Machine-learning estimates, not calculations

ML-hybrid DFT (HSE06) gives Ag on Ge's site next to Sb on Ge's site in diamond-cubic Ge (Fd-3m) an Eb (energy cost of separating the pair) for neutral defects of 1.14 eV.
surrogate hybrid DFT (HSE06) gives Zr on Sn's site next to a vacancy of Sn in rutile SnO2 (P42/mnm) an Eb (energy cost of separating the pair) for Zr_{Sn}^{0} + Vac_{Sn}^{4-} -> (Zr_{Sn}–Vac_{Sn})^{4-} of 0.97 eV.
ML-predicted hybrid DFT (HSE06) predicts that a Sb-for-Si substitution adjacent to interstitial Fe in 4H-SiC has an Eb (energy cost of separating the pair) for Sb_{Si}^{+} + Fe_{i}^{0} -> (Sb_{Si}–Fe_{i})^{+} of 0.07 eV.
ML-hybrid DFT (HSE06) predicts that As on N's site next to Hf on Al's site in wurtzite AlN (P63mc) has an Eb (energy cost of separating the pair) for As_{N}^{+} + Hf_{Al}^{+} -> (As_{N}–Hf_{Al})^{2+} of -0.45 eV.
ML-hybrid DFT (HSE06) predicts that Re on Ce's site next to Zr on Ce's site in ceria (CeO2) (Fm-3m) has an Eb (energy cost of separating the pair) for Re_{Ce}^{2+} + Zr_{Ce}^{0} -> (Re_{Ce}–Zr_{Ce})^{2+} of 0.34 eV.
ML-estimated hybrid DFT (HSE06) gives Sb on a lattice site adjacent to interstitial Co in diamond cubic Si an Eb (energy cost of separating the pair) for n-type limit, EF = Ec of 0.06 eV.
estimated hybrid DFT (HSE06) predicts that a La-for-Hf substitution adjacent to a N-for-O substitution in zircon-type HfSiO4 has an Eb (energy cost of separating the pair) for La_{Hf}^{-} + N_{O}^{0} -> (La_{Hf}–N_{O})^{-} of 0.06 eV.
ML-predicted hybrid DFT (HSE06) predicts that a La-for-Ga substitution adjacent to a P-for-N substitution in wurtzite GaN (P63mc) has an Eb (energy cost of separating the pair) for neutral defects of -0.38 eV.
ML-estimated hybrid DFT (HSE06) predicts that a Te-for-O substitution adjacent to a Ti-for-Hf substitution in polar orthorhombic HfO2 (Pca21) has an Eb (energy cost of separating the pair) for Te_{O}^{2-} + Ti_{Hf}^{2-} -> (Te_{O}–Ti_{Hf})^{4-} of 0.35 eV.
ML-estimated hybrid DFT (HSE06) predicts that Ga on Zn's site next to Si on Zn's site in zinc-blende ZnSe (F-43m) has an Eb (energy cost of separating the pair) for Ga_{Zn}^{+} + Si_{Zn}^{2+} -> (Ga_{Zn}–Si_{Zn})^{3+} of -0.56 eV.
estimated hybrid DFT (HSE06) gives As on O's site next to F on O's site in theta-Al2O3 (C2/m) an Eb (energy cost of separating the pair) for As_{O}^{-} + F_{O}^{+} -> (As_{O}–F_{O})^{0} of 1.07 eV.
surrogate hybrid DFT (HSE06) predicts that Bi on a lattice site adjacent to O on a lattice site in cubic diamond (C) has an Eb (energy cost of separating the pair) for p-type limit, EF = Ev of 1.62 eV.
ML-estimated hybrid DFT (HSE06) gives a Sn-for-La substitution adjacent to interstitial H in rhombohedral perovskite LaAlO3 an Eb (energy cost of separating the pair) for Sn_{La}^{-} + H_{i}^{+} -> (Sn_{La}–H_{i})^{0} of 1.06 eV.
estimated hybrid DFT (HSE06) predicts that a Re-for-Si substitution adjacent to an O vacancy defect in alpha-quartz SiO2 (P3221) has an Eb (energy cost of separating the pair) for Re_{Si}^{2+} + Vac_{O}^{0} -> (Re_{Si}–Vac_{O})^{2+} of 1.78 eV.
ML-hybrid DFT (HSE06) predicts that a Na-for-Zn substitution adjacent to a Te-for-O substitution in wurtzite ZnO has an Eb (energy cost of separating the pair) for Na_{Zn}^{-} + Te_{O}^{2+} + 3 h⁺ -> (Na_{Zn}–Te_{O})^{4+} of 3.37 eV.
ML-estimated hybrid DFT (HSE06) predicts that Al on La's site next to interstitial C in hexagonal La2O3 (P-3m1) has an Eb (energy cost of separating the pair) for Al_{La}^{0} + C_{i}^{2+} -> (Al_{La}–C_{i})^{2+} of 1.54 eV.
ML-hybrid DFT (HSE06) predicts that a Pt-for-Si substitution adjacent to interstitial O in zinc-blende SiGe (alloy with ordered site occupancy) has an Eb (energy cost of separating the pair) for neutral defects of 0.41 eV.
ML-predicted hybrid DFT (HSE06) predicts that a Mg-for-Ga substitution adjacent to a N-for-As substitution in CuAu-I ordered InGaAs2 (alloy with ordered site occupancy) has an Eb (energy cost of separating the pair) for n-type limit, EF = Ec of 0.76 eV.
ML-estimated hybrid DFT (HSE06) gives Nb on Zr's site next to Ti on Zr's site in monoclinic ZrO2 (P21/c) an Eb (energy cost of separating the pair) for Nb_{Zr}^{+} + Ti_{Zr}^{+} -> (Nb_{Zr}–Ti_{Zr})^{2+} of -0.07 eV.
surrogate hybrid DFT (HSE06) predicts that a F-for-O substitution adjacent to an O-on-Si antisite defect in sinoite (Si2N2O) has an Eb (energy cost of separating the pair) for F_{O}^{-} + O_{Si}^{0} -> (F_{O}–O_{Si})^{-} of 4.18 eV.
ML-predicted hybrid DFT (HSE06) predicts that a Ti-for-Ga substitution adjacent to interstitial H in β-Ga2O3 (C2/m) has an Eb (energy cost of separating the pair) for Fermi level at the host's own trapped hole's level of -0.39 eV.
estimated hybrid DFT (HSE06) predicts that a B-for-Si substitution adjacent to interstitial Li in β-Si3N4 has an Eb (energy cost of separating the pair) for p-type limit, EF = Ev of 0.47 eV.
ML-predicted hybrid DFT (HSE06) predicts that a Si-for-Zr substitution adjacent to a Sr-for-Hf substitution in HfZrO4 (Pc) (alloy with ordered site occupancy) has an Eb (energy cost of separating the pair) for Si_{Zr}^{0} + Sr_{Hf}^{2-} -> (Si_{Zr}–Sr_{Hf})^{2-} of 0.79 eV.
ML-predicted hybrid DFT (HSE06) gives a Ge-for-In substitution adjacent to interstitial N in zinc-blende InP an Eb (energy cost of separating the pair) for n-type limit, EF = Ec of 0.84 eV.
surrogate hybrid DFT (HSE06) predicts that Be on Ca's site next to interstitial N in CaF2 (Fm-3m) has an Eb (energy cost of separating the pair) for Be_{Ca}^{+} + N_{i}^{3+} -> (Be_{Ca}–N_{i})^{4+} of 1 eV.
ML-hybrid DFT (HSE06) gives an As-for-S substitution adjacent to a C-for-S substitution in molybdenite (MoS2) (P63/mmc) an Eb (energy cost of separating the pair) for As_{S}^{0} + C_{S}^{0} -> (As_{S}–C_{S})^{0} of 0.88 eV.
estimated hybrid DFT (HSE06) gives Sr on Mg's site next to interstitial Na in MgO (Fm-3m) an Eb (energy cost of separating the pair) for neutral defects of 0.01 eV.
estimated hybrid DFT (HSE06) predicts that Cd on B's site next to Cl on As's site in cubic BAs (F-43m) has an Eb (energy cost of separating the pair) for Cd_{B}^{-} + Cl_{As}^{+} -> (Cd_{B}–Cl_{As})^{0} of 1.53 eV.
ML-hybrid DFT (HSE06) predicts that a Ca-for-In substitution adjacent to interstitial H in cubic In2O3 has an Eb (energy cost of separating the pair) for neutral defects of 2.73 eV.
ML-estimated hybrid DFT (HSE06) gives Nb on Ga's site next to interstitial H in InGaZnO4 (P2/m) (an ordered alloy) an Eb (energy cost of separating the pair) for Nb_{Ga}^{2+} + H_{i}^{+} -> (Nb_{Ga}–H_{i})^{3+} of -0.48 eV.
surrogate hybrid DFT (HSE06) predicts that a Cl-for-P substitution adjacent to a Se-for-P substitution in cubic GaP has an Eb (energy cost of separating the pair) for Cl_{P}^{2+} + Se_{P}^{+} -> (Cl_{P}–Se_{P})^{3+} of -0.61 eV.